Machine-learning estimates for possibly hypothetical materials.

ML-DFT-r2SCAN predicts that triclinic LiVWO6 (space group P-1) has a highest infrared intensity among the vibrational modes of 1788 km/mol.
ML-DFT-r2SCAN gives tetragonal MgYCo4P4 (space group P4/mmm) a stiffness matrix element C44 of 113.1 GPa.